Estimates for ideal, clean interfaces

cubic BaMoO<sub>3</sub>(110)/cubic SnTe(110) was studied in surrogate r2SCAN+rVV10 (remark: this method failed a lab check: work of separation), where its ideal work of separation equals 0.6 J m-2. cubic V(111)/cubic Rb<sub>2</sub>PbCl<sub>6</sub>(111) was studied in surrogate r2SCAN+rVV10 (remark: this method failed a lab check: work of separation), where its ideal work of separation equals 2.9 J m-2. Pt(111) deposited on MoO<sub>2</sub>(010) was studied in surrogate r2SCAN+rVV10 (remark: this method has passed no lab check, and failed one on pairs that react), where its ideal work of separation equals 0.9 J m-2. Within surrogate r2SCAN+rVV10, hexagonal Nb<sub>3</sub>S<sub>4</sub>(11-20)/orthorhombic Cu<sub>3</sub>Al(001) is found to have an ideal work of separation of 1.1 J m-2. Within surrogate r2SCAN+rVV10, P4132 Mo3Al2C(110) on Im-3m Ta(110) is found to have an ideal work of separation of 4.4 J m-2. monoclinic Sr<sub>2</sub>Ru<sub>3</sub>O<sub>10</sub>(10-1)/monoclinic Cu<sub>6</sub>Sn<sub>5</sub>(001) was studied in surrogate r2SCAN+rVV10, where its ideal work of separation equals 1.8 J m-2. rhombohedral PdCoO<sub>2</sub>(0001)/cubic Co(111) was studied in surrogate r2SCAN+rVV10, where its ideal work of separation equals 4.6 J m-2. cubic YPt<sub>3</sub>(100)/hexagonal Co(0001) was studied in surrogate r2SCAN+rVV10, where its ideal work of separation equals 3.8 J m-2. Within surrogate r2SCAN+rVV10, hexagonal ScB<sub>2</sub>(11-20)/orthorhombic W<sub>2</sub>C(010) is found to have an ideal work of separation of 4.8 J m-2. orthorhombic ZrTe<sub>5</sub>(010)/hexagonal ScTe(10-10) was studied in surrogate r2SCAN+rVV10, where its ideal work of separation equals 0.5 J m-2. Within surrogate r2SCAN+rVV10, Pnma PdSi(111) on I4/mmm In(001) is found to have an ideal work of separation of 1.9 J m-2. Within surrogate r2SCAN+rVV10, tetragonal Ta<sub>5</sub>Si<sub>3</sub>(101)/tetragonal CdZnTe<sub>2</sub>(100) [zincblende (110)] (remark: this method failed a lab check: work of separation) is found to have an ideal work of separation of 1.7 J m-2. Within surrogate r2SCAN+rVV10, cubic TmAu(100)/tetragonal Ta<sub>3</sub>B<sub>2</sub>(111) is found to have an ideal work of separation of 3.7 J m-2. Within surrogate r2SCAN+rVV10, rhombohedral LaCuO<sub>3</sub>(11-20)/TiSi<sub>2</sub>(021) (Cmcm) is found to have an ideal work of separation of 3.3 J m-2. Within surrogate r2SCAN+rVV10, hexagonal Re(0001)/orthorhombic Zn<sub>2</sub>PN<sub>3</sub>(100) (remark: this method failed a lab check: work of separation) is found to have an ideal work of separation of 2.4 J m-2. Pm-3m SrZrO3(100) on Pnma SrSnO3(010) was studied in surrogate r2SCAN+rVV10, where its ideal work of separation equals 3.1 J m-2. hexagonal CoSn(10-10)/orthorhombic YGe<sub>3</sub>(010) was studied in surrogate r2SCAN+rVV10, where its ideal work of separation equals 2.9 J m-2. Mg(0001) deposited on Si-ended La<sub>2</sub>SiO<sub>5</sub>(010) was studied in surrogate r2SCAN+rVV10 (remark: this method failed a lab check: a work of adhesion's change between two substrates), where its ideal work of separation equals 0.7 J m-2. Mg(0001) deposited on MgCO<sub>3</sub>(10−14) was studied in surrogate r2SCAN+rVV10 (remark: this method failed a lab check: a work of adhesion's change between two substrates), where its ideal work of separation equals 0.4 J m-2. cubic TiIr<sub>3</sub>(110)/tetragonal IrO<sub>2</sub>(100) was studied in surrogate r2SCAN+rVV10, where its ideal work of separation equals 3.7 J m-2. Within surrogate r2SCAN+rVV10, cubic ScB<sub>12</sub>(110)/orthorhombic CdP<sub>2</sub>(110) (remark: this method failed a lab check: work of separation) is found to have an ideal work of separation of 2 J m-2. Within surrogate r2SCAN+rVV10, hexagonal MoP(10-10)/orthorhombic Ta<sub>5</sub>B<sub>6</sub>(111) is found to have an ideal work of separation of 3.4 J m-2. Within surrogate r2SCAN+rVV10, hexagonal Nb<sub>3</sub>S<sub>4</sub>(11-20)/orthorhombic ZrPtGe(001) is found to have an ideal work of separation of 1.4 J m-2. cubic KMgF<sub>3</sub>(100)/rhombohedral La<sub>4</sub>Ti<sub>3</sub>O<sub>12</sub>(0001) was studied in surrogate r2SCAN+rVV10, where its ideal work of separation equals 0.9 J m-2. Within surrogate r2SCAN+rVV10, P21212 Pd7Se4(100) on I4/mcm Ir3Si(001) is found to have an ideal work of separation of 3.2 J m-2. Within surrogate r2SCAN+rVV10, orthorhombic Nb<sub>3</sub>B<sub>4</sub>(001)/tetragonal RuO<sub>2</sub>(110) is found to have an ideal work of separation of 4.6 J m-2. Ga(010) on RhSi(001) (FeSi structure) was studied in surrogate r2SCAN+rVV10 (remark: this method has passed no lab check, and failed one on pairs that react), where its ideal work of separation equals 2.2 J m-2. Within surrogate r2SCAN+rVV10, orthorhombic DyCl<sub>3</sub>(010)/cubic ZnTe(111)B is found to have an ideal work of separation of 0.2 J m-2. cubic Nb(100)/hexagonal Tb(10-11) was studied in surrogate r2SCAN+rVV10, where its ideal work of separation equals 2.9 J m-2. hexagonal PdTe(10-10)/tetragonal TlInTe<sub>2</sub>(110) was studied in surrogate r2SCAN+rVV10 (remark: this method failed a lab check: work of separation), where its ideal work of separation equals 0.7 J m-2. rhombohedral Bi(01-15)/cubic BaF<sub>2</sub>(111) was studied in surrogate r2SCAN+rVV10 (remark: this method failed a lab check: work of separation), where its ideal work of separation equals 0.2 J m-2. Within surrogate r2SCAN+rVV10, cubic ScAs(100)/cubic NiSi<sub>2</sub>(110) is found to have an ideal work of separation of 1.2 J m-2.